Ca7Cu17O24 (space group Pmm2) by ML-r2SCAN+U -> heat of formation -1.5 eV atom⁻¹
Ra₁₀Ca₃Hg₈Sb₁₀ (space group Cm, No. 8) by ML-r2SCAN+rVV10 (remark: without LO-TO splitting) -> highest phonon wavenumber at q = 0 (without LO–TO splitting) 165 1/cm
Zn-Ge-Sn-O glass (cation ratio Zn:Ge:Sn = 41:39:20) by ML-r2SCAN+rVV10 (remark: a learned potential made the glass) -> formation energy E_f -1.7 eV atom⁻¹
K₂LiNpS₄ (space group P2/m, No. 10), temperature: 300 by ML-r2SCAN meta-GGA -> isotope-pure κ_ph at T = 300 K, averaged over directions (BTE, r2SCAN) 1.6 W m⁻¹ K⁻¹
Ca6Bi2AsP (space group P21/c), O on P's site by ML-r2SCAN+rVV10 with HSE06 band edges (remark: further charges may be stable) -> (+1/0) charge transition level above the VBM 1.3 eV
SrCaU₂O₈ (space group P2/m, No. 10) by ML-r2SCAN meta-GGA -> static ε_r 19
amorphous P74S19Hf7 oxide by ML-r2SCAN+rVV10 (remark: a learned potential made the glass) -> mass density (ρ) 2.9 g/cm³
I4/mmm WSi2(110) on I-42d CuInTe2(001) by ML-r2SCAN+rVV10 (remark: this method failed a lab check) -> interface separation energy 1.5 J m⁻²
Si-Y-O glass (cation ratio Si:Y = 55:45) by ML-r2SCAN meta-GGA (remark: a learned potential made the glass) -> static dielectric constant 10
W-Sr-P-O glass (cation ratio W:Sr:P = 72:15:13) by ML-r2SCAN meta-GGA (remark: a learned potential made the glass) -> static dielectric constant 9
ZrS₂ (space group R3̄m, No. 166), niobium substitutional on zirconium (Nb_Zr) by ML-HSE06 hybrid DFT (remark: further charges may be stable) -> (+1/0) charge transition level above the VBM 1.0 eV
La₂AlTcSe₆ (space group C2/c, No. 15) by ML-r2SCAN+U -> estimated VBM–CBM gap 0.5 eV
BaPdTe3 (space group I4mm), (112) surface by an ML model of the study of adsorption in HSE06 (starting from r2SCAN+rVV10's structures) -> DFT-HSE06 adsorption energy of atomic oxygen 1.4 eV
Ag₃SbSe₂S₂ (space group C2, No. 5), interstitial copper (Cuᵢ) by an ML model of the study of a defect (r2SCAN+rVV10, against HSE06's band edges) (remark: further charges may be stable) -> formation energy of the defect with the Fermi level at mid-gap, under growth conditions that favour it 0.7 eV
HfSe₃(001) with a ZrTe₃(001) overlayer by ML-r2SCAN+rVV10 with HSE06 band edges (remark: this method failed a lab check) -> E_c − E_F at the interface 0.4 eV
YLiW2O8 (space group C2/m) by ML-r2SCAN meta-GGA -> electronic dielectric constant 4.1
CaLaAuSi3 (space group P21/m) by ML-r2SCAN meta-GGA -> heat of formation -0.7 eV atom⁻¹
Er3Si5 on ZnO(10-10) by ML-r2SCAN with HSE06 band edges (remark: this method failed a lab check; 4f levels left out) -> E_c − E_F at the interface -0.4 eV
(111̄)-oriented Pr₂C₂S surface (space group C2/c, No. 15) by ML-RPBE -> nitrogen adsorption energy calculated with the RPBE functional -0.1 eV
Th₂N₂Te (space group P312, No. 149), absolute temperature 300 K by ML-r2SCAN meta-GGA -> lattice thermal conductivity κ_pure of isotopically pure material 10 W m⁻¹ K⁻¹
C₆H₁₃CdNO₉ (space group P2₁, No. 4) by ML-r2SCAN+rVV10 -> estimated VBM–CBM gap 5.0 eV
(111)-oriented IrZnGa surface (space group Pnma, No. 62) by ML-r2SCAN meta-GGA -> E_surf 1.4 J m⁻²
(112̄0)-oriented Mg₅Se₄S surface (space group R3m, No. 160) by ML-r2SCAN meta-GGA -> ionization energy 6.4 eV
Li₃UMn₂Be₃Se₉ (space group P3₁21, No. 152) by ML-r2SCAN meta-GGA -> valence-band hole effective mass 2.8 mₑ